Rough figures, taken from calculations and perturbed at random

sapphire (Al2O3), substitutional C impurity at the Al site neighboring a substitutional C impurity at the Al site by approximate HSE06 (remark: the host may rearrange around C_Al–C_Al(0); C_Al–C_Al(0) may not be converged) → Ec − ε(2−/0) 2.98 eV